Estimates for ideal, clean interfaces

Crystal, Method, Remark, Interfacial work of separation [J/m^2]
delafossite-type PdCoO2 (01−11)–AgMg (110) interface, surrogate r2SCAN+rVV10, "this method has passed no lab check, and failed one on pairs that react", 2.56